Neural-network predictions for materials that may not exist (not simulated directly)

| formula | space group | method | Tr(κ$_{L}$)/3 of the isotopically pure material at 300 K (BTE, r2SCAN functional) [W m-1 K-1] |
|---|---|---|---|
| orthorhombic ordered SnTe$_{0.5}$S$_{0.5}$ | Pmc2$_{1}$, #26 | ML-r2SCAN+rVV10 | 1.22 |